Task: estimate the ML-r2SCAN+U result for MoGa₂LaO₆ (C2/c, no. 15) (evaluated at temperature T = 300 K).
Answer: κ_L along c 9.8 W/mK

Task: estimate the ML-r2SCAN+rVV10 result for Ba₅Ge₃Te₅Se₃ (P2₁, no. 4) (evaluated at temperature T = 300 K).
Answer: κ_L along c 0.68 W/mK

Q: What does ML-DFT-r2SCAN give for Ba3SrLa8S16 (P21) (at 300 K)?
A: The κ_L along c is 1.76 W/mK.

Task: estimate the ML-DFT-r2SCAN result for AgYBaO₃ (P2₁/m, no. 11) (evaluated at temperature T = 300 K).
Answer: κ_L along c 3.27 W/mK

Q: What does ML-DFT-r2SCAN give for ZnMg₂O₃ (Cc, no. 9) (evaluated at temperature T = 300 K)?
A: The κ_L along c is 30.4 W/mK.

Q: What does ML-r2SCAN+rVV10 give for Ta3NbO4F12 (Fddd) (at 300 K)?
A: The κ_L along c is 2.18 W/mK.

Task: estimate the ML-r2SCAN+U result for Fe₂CrTe₂O₈F₇ (I4̄m2, no. 119) (evaluated at temperature T = 300 K).
Answer: κ_L along c 2.84 W/mK

Task: estimate the ML-DFT-r2SCAN result for Zn₂CaN₂ (P3̄m1, no. 164) (evaluated at temperature T = 300 K).
Answer: κ_L along c 8.5 W/mK

Task: estimate the ML-DFT-r2SCAN result for ZnCaO₂ (Pna2₁, no. 33) (evaluated at temperature T = 300 K).
Answer: κ_L along c 7.6 W/mK

Task: estimate the ML-DFT-r2SCAN result for WTiBaO₆ (P312, no. 149) (evaluated at temperature T = 300 K).
Answer: κ_L along c 1.61 W/mK

Q: What does ML-r2SCAN+U give for BiFeMg₂O₆ (R3, no. 146) (evaluated at temperature T = 300 K)?
A: The κ_L along c is 9.6 W/mK.

Task: estimate the ML-r2SCAN+rVV10 result for BiLaSe₃ (Pmc2₁, no. 26) (evaluated at temperature T = 300 K).
Answer: κ_L along c 0.87 W/mK